Estimates from a network trained on simulations for real and hypothetical materials (not calculations):

| formula | method | remark | static k value |
|---|---|---|---|
| a-Al2O3-La2O3 (molar ratio 56:44) | ML-r²SCAN | a learned potential made the glass | 16 |
| a-SiO2–SrO–GeO2–MgO (61 mol% SiO2, 21 mol% SrO, 10 mol% GeO2, 8 mol% MgO) | ML-r²SCAN | a learned potential made the glass | 6.8 |
| a-Sn25Te49Se26 (at.%) | ML-r²SCAN | a learned potential made the glass | 29 |
| a-HfO2-TeO2 (molar ratio 74:26) | ML-r²SCAN | a learned potential made the glass | 18 |
| amorphous Zr81Al19 oxynitride with 60% N | ML-r²SCAN | a learned potential made the glass | 27 |
| a-Mo8B82C10 (at.%, density 2.095 g/cm³) | ML-r²SCAN | a learned potential made the glass | 16 |
| amorphous Ta67Ga17Ge16 oxide | ML-r²SCAN | a learned potential made the glass | 14 |
| a-Si0.69Ca0.31O1.05N0.43 | ML-r²SCAN | a learned potential made the glass | 8 |
| amorphous Al57Hf26Ti17 oxide | ML-r²SCAN | a learned potential made the glass | 14 |
| amorphous Si51Ge43P6 oxide | ML-r²SCAN | a learned potential made the glass | 4.6 |
| a-B14H11N46Si29 (density 2.156 g/cm³) | ML-r²SCAN | a learned potential made the glass | 6.2 |
| a-TiO2–Lu2O3 (95.8 mol% TiO2, 4.2 mol% Lu2O3) | ML-r²SCAN | a learned potential made the glass | 30 |